Rough figures, taken from calculations and perturbed at random

The V_Hf defect and the V_O defect on neighbouring sites in monoclinic HfO2 was studied in approximate HSE06 (remark: the host may rearrange around v_Hf–v_O(+1); the host may rearrange around v_Hf–v_O(0)), where its thermodynamic charge transition level (+1/0) from the valence band equals 1.71 eV.

Substitutional C on the N sublattice paired with a Sc_Al substitution in wurtzite AlN was studied in approximate HSE06 (remark: C_N–Sc_Al(+4) may not be converged), where its transition level above valence band (+4/+3) equals 0.61 eV.

A complex of one Pt atom in place of a host Si atom and Bi at a site normally held by Si at nearest-neighbour separation in Si-I was studied in approximate HSE06 (remark: at or just beyond a band edge in HSE06), where its +2/+1 level relative to the VBM equals 0.28 eV.

Vanadium incorporated on the Si sublattice next to a C-site vacancy in 4H-SiC in P6₃mc was studied in approximate DFT-HSE06, where its trap level Et − Ev (1−/2−) equals 2.54 eV.

Within approximate HSE06, the nearest-neighbour configuration of the Ca-on-Zr substitution and Al on the Zr sublattice in monoclinic ZrO2 in P21/c (remark: the host may rearrange around Al_Zr–Ca_Zr(0); the host may rearrange around Al_Zr–Ca_Zr(-1)) is found to have a ε(0/-1) above the valence band maximum of 1 eV.

A nearest-neighbor pair of a Si atom occupying a Hf site and substitutional Sc on the Hf sublattice in HfZrO4 in Pc (an ordered alloy) was studied in approximate HSE06 (remark: some electrons of Sc_Hf–Si_Hf(-2) may be the host's own), where its -1/-2 level, VBM-referenced equals 4.99 eV.

The nearest-neighbour configuration of As occupying one Ga site and B occupying one Ga site in zinc-blende GaAs in F-43m was studied in approximate HSE06, where its complex binding energy for total charge +2 equals -0.18 eV.